Estimates, from a fitted model

# ML-estimated bulk modulus K [GPa]; ML-estimated enthalpy of formation [eV/atom]; ML-estimated thermal conductivity λ [W m⁻¹ K⁻¹]; ML-estimated Young's modulus [GPa]
Mg2.99Y0.01Sb1.69Bi0.31 is 41.3, -0.48, 1.30, 39.5
CsTaO3 (cesium tantalum oxide) is 65, -2.87, 3.24, 102
LiYb3F10 (lithium ytterbium fluoride) is 79, -4.06, 2.15, 107
MgP2 (magnesium phosphide) (No. 14) is 51, -0.53, 6.9, 70
AsBa3Fe3O14Si2 is 92, -2.58, 2.15, 100
NaAuBr4 (sodium gold bromide) (No. 19) is 12.7, -0.74, 0.52, 13.3
Y7O12 (R-3) is 154, -3.86, 12.5, 181
RbCoF4 (rubidium cobalt fluoride) is 43.0, -2.52, 2.11, 61
YCuO3 (yttrium copper oxide) is 137, -2.34, 5.7, 160
CdF7KMg2 is 69, -3.33, 2.33, 86
Zr3Ti3N8 (zirconium titanium nitride) is 234, -1.68, 4.95, 364
Mo5SnC2 (molybdenum tin carbide) is 245, -0.09, 18.9, 272
ScLi3F6 is 55, -3.63, 3.50, 85
O7S2Sr is 28.9, -2.05, 1.66, 34.0
MnIn4 is 54, -0.05, 15.2, 87
Be3Ga1.98Cr0.02Si6O18 is 173, -2.98, 9.0, 196
Hf0.67V0.33B2 (hafnium vanadium boride) is 250, -0.96, 62, 547
K0.4Ag1.6S (potassium silver sulfide) is 41.8, -0.43, 0.387, 35.2
BaCo2O4 (barium cobalt oxide) is 98, -1.87, 3.88, 99
V0.2W0.8 intermetallic is 288, -0.06, 126, 357
RbMnCl4 (P21/c) is 15.7, -1.66, 1.02, 18.0
Ni2W3In0.52N0.48 (nickel tungsten indium nitride) is 285, -0.07, 10.1, 272
Cr4P3 (chromium phosphide) is 128, -0.53, 5.8, 225
B3Cd5HO9 (No. 8) is 101, -1.84, 2.43, 86